# Output of a DFT surrogate for real and hypothetical materials (not first-principles results)

ML-DFT-r2SCAN run on orthorhombic Pd8Al2Sb in #29 finished: E_coh = 4.49 eV/atom
ML-DFT-r2SCAN run on rhombohedral LiSr6Fe6TaO18 in #148 finished: E_coh = 5.59 eV/atom